# Predictions of a model fitted to DFT for real and hypothetical materials (not simulated directly)

Formula  Symmetry  System  Functional  Result
triclinic Er3(BO3)S3  P-1, triclinic  -  ML-r2SCAN shifted to the HSE06 gap  theoretical maximum power conversion efficiency of a 0.5 μm thick solar cell from direct absorption 2.2 %
RaNaNb2P2S13  P-1  at 300 K  ML-r2SCAN+rVV10  lattice thermal conductivity along the c axis 0.62 W/m·K